Surrogate-model predictions

Crystal; Method; Remark; Result
β-BiF₃ (101) covered by hexagonal MgTe (112̄0); ML-estimated r2SCAN+rVV10; -; work of separation per unit area 0.84 J/m^2
β-DyH₂ (111) covered by tetragonal NbRu (101); ML-estimated r2SCAN+rVV10; -; work of separation per unit area 2.65 J/m^2
Ba (110)/La₂O₃ (0001) (A-type sesquioxide type) interface; ML-estimated r2SCAN+rVV10; this method failed a lab check: a work of adhesion's change between two substrates; interface separation energy 0.77 J/m^2
hexagonal Zr (101̄1) covered by tetragonal TiAl (101); ML-estimated r2SCAN+rVV10; -; work of separation per unit area 3.47 J/m^2
Fm-3m Al(111) on Cmcm SrSn(001); ML-estimated r2SCAN+rVV10; -; work of separation per unit area 1.11 J/m^2
Pd (001)/MoSi₂ (001) (molybdenum disilicide type) interface; ML-estimated r2SCAN+rVV10; this method has passed no lab check, and failed one on pairs that react; interface separation energy 4.85 J/m^2
Pm-3m LuMg(110) on Fm-3m RaF2(111); ML-estimated r2SCAN+rVV10; this method failed a lab check: work of separation; work of separation per unit area 0.94 J/m^2
pyrite-type PdSb₂ (100) covered by cubic TaN (100); ML-estimated r2SCAN+rVV10; -; work of separation per unit area 1.21 J/m^2
hexagonal NbSi₂ (101̄0) covered by cubic LaCd (110); ML-estimated r2SCAN+rVV10; -; work of separation per unit area 2.79 J/m^2
orthorhombic RuGa₂ (111) covered by body-centered cubic Li (110); ML-estimated r2SCAN+rVV10; this method failed a lab check: work of separation; work of separation per unit area 2.12 J/m^2
orthorhombic Pd₃S (001) covered by monoclinic Cu₆Sn₅ (001); ML-estimated r2SCAN+rVV10; -; work of separation per unit area 2.64 J/m^2
hexagonal Ti₂AlC (0001) covered by hexagonal Ho (101̄0); ML-estimated r2SCAN+rVV10; -; work of separation per unit area 3.07 J/m^2
Nb (110)/Ti-terminated Ti₂SC (0001) (211 MAX type) interface; ML-estimated r2SCAN+rVV10; this method has passed no lab check, and failed one on pairs that react; interface separation energy 4.22 J/m^2
rhombohedral TlBiS₂ (0001) covered by face-centered cubic Pb (100); ML-estimated r2SCAN+rVV10; this method failed a lab check: work of separation; work of separation per unit area 0.38 J/m^2
Cd (0001)/Ti-terminated Ti₅Si₃ (0001) (Mn5Si3 type) interface; ML-estimated r2SCAN+rVV10; this method has passed no lab check, and failed one on pairs that react; interface separation energy 2.41 J/m^2
body-centered cubic Li (110) covered by CsCl-type ErMg (111); ML-estimated r2SCAN+rVV10; -; work of separation per unit area 1.54 J/m^2
F-43m CdTe(110) on Pmn21 Ag3PS4(100); ML-estimated r2SCAN+rVV10; -; work of separation per unit area 0.54 J/m^2
Ga(010) on N-ended TaN(10−12) (tungsten carbide structure); ML-estimated r2SCAN+rVV10; this method has passed no lab check, and failed one on pairs that react; interface separation energy 1.77 J/m^2
tetragonal CaMoO₄ (001) covered by monoclinic Pd₇Se₂ (101̄); ML-estimated r2SCAN+rVV10; this method failed a lab check: work of separation; work of separation per unit area 0.73 J/m^2
monoclinic Hf₂Te (100) covered by A15 Nb₃Te (111); ML-estimated r2SCAN+rVV10; -; work of separation per unit area 2.33 J/m^2
P42/mnm IrO2(101) on C2/c CaGa4O7(100); ML-estimated r2SCAN+rVV10; this method failed a lab check: work of separation; work of separation per unit area 2.3 J/m^2
cubic ZrIr₃ (100) covered by monoclinic Pt₃Si (110); ML-estimated r2SCAN+rVV10; -; work of separation per unit area 4.66 J/m^2
Pm-3m NbRh3(100) on C2/m Nb2Se(001); ML-estimated r2SCAN+rVV10; -; work of separation per unit area 2.56 J/m^2
Im-3m Li(110) on I4/mmm NbPd3(001); ML-estimated r2SCAN+rVV10; -; work of separation per unit area 2.62 J/m^2